Approximate values from a learned model for possibly hypothetical materials

ML-r²SCAN+rVV10 gives BL TcTe₂ (remark: this method failed a lab check) an interlayer separation energy of 0.329 J/m2.
ML-r²SCAN+rVV10 predicts that monolayer PtTe2 on Os(0001) has an unrelaxed work of separation W_sep of 1.83 J/m2.